In place of calculations or measurements, all entries below give a machine-learned model's estimate of what the named method would yield. Some random noise has been added.

The ML-DFT (r2SCAN) functional places the segregation energy per atom (most stable interface position minus a position inside the semiconductor) for one titanium atom in an interstitial position placed at the Hf (hcp)-on-Ge(001) interface (remark: an idealized interface) at -3.1 eV.
The ML-DFT (r2SCAN) data give the segregation energy for the W/Si(110) heterointerface hosting the C_i defect (remark: an idealized interface) as -2.39 eV.
ML-DFT (r2SCAN) | Hf₂La₂O₇ on Si(001) with the Ta_i defect at the interface (remark: an idealized interface; a learned potential made the glass) | segregation energy (energy change on moving the dopant from inside the semiconductor to its most stable interface site) | 0.2 eV
For the magnesium-on-Ge substitution at the plane of contact between RuB₂ and Ge(001) (remark: an idealized interface), the segregation energy (negative when the best interface site is more stable than a site inside the semiconductor) expected from ML-DFT (r2SCAN) is -2.0 eV.
For substitutional phosphorus on the Si site at the Hf₀.₇Al₀.₃O₁.₅₉N₀.₁₈/SiGe(001) interface (remark: an idealized interface; a learned potential made the glass), the dopant segregation energy (positive if the dopant prefers the semiconductor interior to every interface site) at the ML-DFT (r2SCAN) level of theory is about -0.27 eV.
The value we adopt for the ML-DFT (r2SCAN) segregation energy (energy change on moving the dopant from inside the semiconductor to its most stable interface site) of a single germanium atom replacing Si at the interface that Si(111) forms with CoSi₂ (fluorite type) (remark: an idealized interface) is 0.32 eV.
Note that the ML-DFT (r2SCAN) minimum segregation energy (interface minus semiconductor interior, at the most favourable site) for the PdGa (relaxed from COD 8103055)/Si(001) heterointerface hosting one germanium atom in place of a host Si atom (remark: an idealized interface) is -0.1 eV.
Our ML-DFT (r2SCAN) estimate of the interfacial segregation energy for an interface between Ta₂B and Si(001) containing the Nb_i defect (remark: an idealized interface) is -2.2 eV.
According to ML-DFT (r2SCAN), the dopant segregation energy (positive if the dopant prefers the semiconductor interior to every interface site) for substitutional magnesium on the Ge site at the interface between Eu (bcc) and Ge(001) (remark: an idealized interface) equals -1.8 eV.
The short answer is that the ML-DFT (r2SCAN) segregation energy (dopant energy at the best interface site minus that inside the semiconductor) for a single manganese interstitial located at the Si(111)/Mo₃Si (A15) boundary (remark: an idealized interface) is -1.7 eV.
The ML-DFT (r2SCAN) prediction for the dopant segregation energy of a single germanium atom replacing Si at the buried interface of Ni₂Ge-covered Si(110) (remark: an idealized interface) is 0.22 eV.
For the segregation energy (best interface site versus semiconductor bulk, negative values favour pile-up) of an interface between Ir and SiGe(110) containing interstitial manganese (remark: an idealized interface), ML-DFT (r2SCAN) yields -1.9 eV.
